These calculated values have been blurred a little, so none is exact.

The approximate HSE06 (+2/0) level's depth below the conduction band minimum for the (S_{As} + Sn_{Ga}) complex in gallium arsenide is about 0.6 eV.
The short answer is that the approximate HSE06 (+2/+1) level's depth below the conduction band minimum for N on O's site next to a vacancy of Al in theta-Al2O3 (C2/m) (remark: N_O–v_Al(+2) can rearrange into a lower defect; N_O–v_Al can rearrange into a lower defect) is 4.7 eV.
The (0/−1) level's depth below the conduction band minimum obtained with approximate HSE06 for the O_{C} defect in carbon (#227) is 0.78 eV.
Next is the (Al_{Zr} + Ta_{Hf}) complex in HZO (#7, compositionally ordered alloy) (remark: the host may rearrange around Al_Zr–Ta_Hf(+2)), where approximate HSE06 puts the (+2/+1) level's depth below the conduction band minimum at 4.95 eV.
What does approximate HSE06 give for the (0/−1) level's depth below the conduction band minimum of the (N_{Se} + P_{Se}) complex in 2H-tungsten diselenide? 1.22 eV.
The (0/−1) level's depth below the conduction band minimum for the (C_{Si} + Zr_{Si}) complex in low quartz (silica), according to approximate HSE06, is 0.9 eV.
Note on Zn on Si's site next to interstitial Si in diamond cubic Si (Fd-3m) (remark: Zn_Si–Si_i(+1) has rearranged away from the named sites; Zn_Si–Si_i(0) has rearranged away from the named sites): (+1/0) level's depth below the conduction band minimum with approximate HSE06 is 0.63 eV.
Method: approximate HSE06; property: (−1/−2) level's depth below the conduction band minimum; structure: the (W_{Hf} + H_{i}) complex in HZO (#7, compositionally ordered alloy); value: about 1.3 eV.
Density functional theory with approximate HSE06 puts the (0/−1) level's depth below the conduction band minimum for the (In_{Si} + N_{Si}) complex in silicon (remark: at or just beyond a band edge in HSE06) at -0.22 eV.
Within approximate HSE06, the (+1/0) level's depth below the conduction band minimum for the (As_{Si} + C_{i}) complex in silicon comes to about 0.40 eV.
Approximate HSE06 (+1/−1) level's depth below the conduction band minimum for Sn on In's site next to a vacancy of Zn in InGaZnO4 (P2/m, an ordered alloy) (remark: the host may rearrange around Sn_In–v_Zn(+1); Sn_In–v_Zn can rearrange into a lower defect): about 1.83 eV.
We report the approximate HSE06 (−1/−2) level's depth below the conduction band minimum for the (O_{S} + V_{W}) complex in 2H-tungsten disulfide as 0.82 eV.
Estimated (−2/−3) level's depth below the conduction band minimum for the (V_{Be} + V_{Be}) complex in bromellite (beryllium oxide) (remark: v_Be–v_Be(-3) may not be converged; v_Be–v_Be can rearrange into a lower defect) (approximate HSE06): 6.96 eV.
Note on B on C's site next to Mg on Si's site in 4H-SiC (P63mc) (remark: B_C–Mg_Si(+3) can rearrange into a lower defect; B_C–Mg_Si can rearrange into a lower defect): (+3/−1) level's depth below the conduction band minimum with approximate HSE06 is 2.40 eV.
Next is the C_{S} defect in 2H-molybdenum disulfide (#194), where approximate HSE06 puts the (0/−1) level's depth below the conduction band minimum at 0.62 eV.
If you need the (+2/0) level's depth below the conduction band minimum for the (Hf_{Y} + H_{i}) complex in bixbyite yttrium oxide, approximate HSE06 gives 2.87 eV.
